The following values are all machine-learning estimates of the named functional's results, rather than calculations or measurements. Some random noise has been added.

ML-estimated HSE06 hybrid DFT | the P-Si pair (P_O–Si_Ce) in fluorite CeO₂ | binding energy Eb (neutral pair from neutral constituents, energy cost of separating the pair) | 6.8 eV
Our ML-estimated HSE06 hybrid DFT estimate of the pairing energy (energy cost of separating the pair) for neutral defects for the Ga<sub>Si</sub>-Zr<sub>i</sub> complex in zinc-blende Si<sub>0.5</sub>Ge<sub>0.5</sub> (an ordered alloy) is 2.15 eV.
The ML-estimated r2SCAN meta-GGA result for the relaxed work of separation (cost per unit area of detaching the film, with the impurity on the more favourable face) of a film of Sn (100) on ZnAl2O4 (001) with 2.3 atoms/nm² of S at the interface (remark: not checked against measurements) is 0.2 J/m2.
Estimated interfacial work of separation (both surfaces relaxed, impurity retained by the one that binds it more strongly) for LaScO3 (100) covered first with 1.3e15 N atoms per square centimetre and then with W (110) (remark: this method failed a lab check: a work of adhesion's change between two substrates) (ML-estimated r²SCAN+rVV10): 0.41 J/m2.
Our ML-estimated HSE06 hybrid DFT estimate of the binding energy of the complex (energy released on pairing) for neutral defects for substitutional phosphorus on the germanium site adjacent to substitutional niobium on the germanium site in zinc-blende GeSi (F-43m, #216, an ordered alloy) is 0.7 eV.
For the binding energy (positive if they attract) (between neutral defects) for a pair made of aluminum-site hafnium and oxygen-site bromine in θ-Al₂O₃, the ML-estimated HSE06 hybrid DFT value is 0.42 eV.
We consider interstitial oxygen neighboring interstitial vanadium in cubic CaF₂ (Fm-3m), for which the ML-estimated HSE06 hybrid DFT binding energy E_b for neutral pair from neutral constituents (positive = bound) is about 7.55 eV.
ML-estimated r2SCAN meta-GGA | the Ni (001)/LiF (110) boundary decorated with 1.3e15 N atoms per square centimetre (remark: not checked against measurements) | relaxed work of adhesion | 0.05 J/m2
Here the E_bind for neutral pair from neutral constituents (energy cost of separating the pair) for the (Va_Be–Bi_Be) defect complex in wurtzite BeO (P63mc) is given by ML-estimated HSE06 hybrid DFT as 7.90 eV.
At the ML-estimated HSE06 hybrid DFT level, the association energy (isolated defects minus complex) for neutral pair from neutral constituents for a complex of an Al vacancy defect and Bi replacing Al in AlN is about 5.38 eV.
The ML-estimated HSE06 hybrid DFT number for the trapping energy (energy released when the neutral cluster binds one more neutral interstitial) of the Na interstitial held at a vacancy whose nearest neighbours include two B in Si is 3.6 eV.
Within the ML-estimated HSE06 hybrid DFT approximation, the binding energy (positive if they attract) (between neutral defects) for the tellurium–carbon complex (TeO–CO) in B1 magnesium oxide takes the value 1.2 eV.
ML-estimated r²SCAN+rVV10 predicts the relaxed interfacial work of separation for Fe (110) on Pt-terminated PtCoO2 (0001) with N at 0.50 monolayer coverage where the two meet (remark: this method has passed no lab check, and failed one on pairs that react) to be 3.97 J/m2.
Evaluating the binding energy of the complex for neutral defects (positive means attraction) for the Pt–Al complex (Pt_{Si}–Al_{i}) in Si-I with ML-estimated HSE06 hybrid DFT gives 2.41 eV.
In ML-estimated HSE06 hybrid DFT, the trapping energy (energy released when the neutral cluster binds one more neutral interstitial) associated with a vacant site bordered by one As in substitutional positions in diamond-cubic germanium with the Ag interstitial attached is 3.6 eV.
Estimated relaxed separation work (lower of the values for leaving the impurity on the film or on the substrate) for a film of Pd (001) on RuO2 (101) with a sheet density of 3.4e14 S atoms per cm² at the interface (remark: not checked against measurements) (ML-estimated r2SCAN meta-GGA): 0.7 J/m2.
When an added Sc atom on top of the layer adjacent to the Ru-on-W substitution in monolayer WS2 is treated with ML-estimated HSE06 hybrid DFT, the complex binding energy (sum of the two neutral formation energies minus that of the neutral pair) is about 2.55 eV.
For an interface between Re and Ge (100) containing an extra Ni atom between lattice sites (remark: an idealized interface), we find the ML-estimated r2SCAN meta-GGA segregation energy per atom (most stable interface position minus a position inside the semiconductor) to be about -2.2 eV.
